# Properties predicted by machine learning for real and hypothetical materials (not simulated directly)

Calculations on CrTeO6 (P21, No. 4) with ML-r2SCAN+U, with HSE06's ε∞ yield a static relative permittivity of 10.3. Calculations on a neutral O vacancy defect (Vac_O) in MgNi2(BO3)2 (Pnnm, No. 58) (O-rich) with ML-r2SCAN+U yield a defect formation energy of 6.42 eV. With ML-r²SCAN, we obtain for 4H-SiC(0001) with a PtSi overlayer an energy per unit interface area of 1.35 J/m^2. Calculations on Sr3Cd2P2Se2 (R-3m) with ML-DD-RSH-CAM with spin-orbit coupling yield an estimated energy gap of 2.14 eV. Calculations on Ta on AlGaAs2(001) with ML-r²SCAN yield an energy per unit interface area of 0.53 J/m^2. With ML-r2SCAN+rVV10, quasi-harmonic to first order, we obtain for Ca3Y3Pt4 (R-3, No. 148) a r²SCAN orientation-averaged coefficient of linear thermal expansion at 300 K of 11.8 10⁻⁶/K. Calculations on the (101) surface of C13H13BrN2O4 (P-1, No. 2) with an ML model of the study of adsorption in HSE06+D4 (starting from r2SCAN's structures) yield an energy of adsorption of OH from the D4-corrected HSE06 hybrid functional of 1.46 eV. With ML-r2SCAN with HSE06 band edges, we obtain for InGaP2(110) with a Pd3Pb overlayer (remark: this method failed a lab check) a barrier height Φ_Bn of 0.92 eV. Calculations on a neutral Sn vacancy defect (Vac_Sn) in Sn(OH)Br (Pbam, No. 55) (Sn-rich) with ML-r²SCAN yield a defect formation energy of 2.28 eV. With ML-r2SCAN+rVV10, we obtain for Li4Mg7In5PS15 (P1) a mean κ_lat at 300 K with no phonon–isotope scattering (r2SCAN phonon BTE) of 6.3 W m-1 K-1. With an ML model of a dielectric-dependent hybrid with spin–orbit coupling, we obtain for a PbTiO3/BaHfS3 heterostructure on LaAlO3(001) (remark: this method failed a lab check) a conduction-band offset (second layer minus the first layer) of 0.08 eV. With ML-r²SCAN, we obtain for F-terminated diamond(001) with an Yb3Si5 overlayer an energy per unit interface area of -3.07 J/m^2. Calculations on iridium dissolved at low concentration in Rh with ML-r²SCAN yield a dissolution energy from the elemental solute of -0.02 eV. Calculations on amorphous SiO2/HfO2 with an oxide layer of 50% C and 50% Yb with ML-r²SCAN (remark: a learned potential made the glass; this method failed a lab check; the HfO2 is largely crystalline) yield a V_t shift of -0.293 V. With ML-r2SCAN+rVV10 with HSE06 band edges, we obtain for As on Ge's site in Ge8Se7S (P-1) (remark: further charges may be stable) a (1−/0) charge transition level above the VBM of 0.99 eV. Calculations on SnH5C2PO3 (Cc, No. 9) with ML-r2SCAN+rVV10 yield a ΔE_f of -0.86 eV/atom. Calculations on the R-3m Bi(01-12)/I4/mmm Ba2SnO4(001) interface with ML-r2SCAN+rVV10 with HSE06 band edges (remark: this method failed a lab check) yield a barrier height Φ_Bn of 1.96 eV. With ML-r²SCAN, we obtain for melt-quenched amorphous Si0.75La0.25O1.08N0.53 (remark: a learned potential made the glass) an estimated E_g (with band tails) of 3.34 eV. With ML-r²SCAN, we obtain for the (10-10) surface of CaMnHf2N4 (P-62m, No. 189) a surface energy σ of 1.63 J/m^2. With ML-r2SCAN+rVV10, we obtain for the (01-11) surface of Ga2V4O9 (P-3c1, No. 165) (from the bulk band edges) an IP of 4.80 eV. With ML-r²SCAN, we obtain for TiV3Y2C2 (P3m1) a ρ(300 K) of 76 μΩ-cm. Calculations on InWO4Cl (C2/m, No. 12) with ML-r²SCAN yield an ion-clamped dielectric constant of 3.08. Calculations on Zn3Be3Se4S2 (P1, No. 1) with ML-HSE yield an ion-clamped dielectric constant of 5.58. With ML-r2SCAN+rVV10 with HSE06 band edges, we obtain for an O self-interstitial (O_i) in RaY2Mn6Cu6O25 (P21, No. 4) (remark: further charges may be stable) a (1−/0) charge transition level above the VBM of 1.55 eV. Calculations on amorphous Ti93Ta7 oxynitride with 13% N with ML-r2SCAN+rVV10 (remark: a learned potential made the glass) yield a ΔE_f of -3.03 eV/atom. Calculations on InP(110) with an Ag3In overlayer with ML-r²SCAN yield an energy per unit interface area of 0.63 J/m^2. With ML-HSE, we obtain for Sm4NiSi3O13 (P63, No. 173) (remark: 4f levels left out) an estimated energy gap of 5.22 eV. Calculations on the (11-23) surface of ScMnGa (R3m, No. 160) with ML-r²SCAN yield a surface energy σ of 1.54 J/m^2. With ML-r2SCAN+D4, we obtain for the (103) surface of LiInS2 (I41/amd, No. 141) an IP of 5.80 eV. Calculations on melt-quenched amorphous SnO2-Ga2O3-Al2O3 (molar ratio 83:12.3:4.7) with ML-r2SCAN+rVV10 (remark: a learned potential made the glass) yield a dens. of 6.19 g/cm³. Calculations on P and Te on each other's sites in Al5P3Te3 (Pmm2) (charge: 0) with ML-r²SCAN yield a formation energy of a pair of neighbouring anti-site defects of 0.81 eV. Calculations on Ti63Fe (Fmm2, No. 42) with ML-r²SCAN yield a plasma frequency of 1.94 eV.